Estimated by a model fitted to DFT

{"formula": "θ-Al₂O₃", "sg": "C2/m", "case": "vacancy-mediated Fe diffusion on the Al sublattice, charge state -1", "xc": "surrogate DFT (r2SCAN)", "migration barrier [eV]": 3}
{"formula": "4H-SiC", "sg": "P6₃mc", "case": "vacancy-mediated La diffusion on the C sublattice, charge state +3", "xc": "ML-estimated DFT (r2SCAN)", "migration barrier [eV]": 5.45}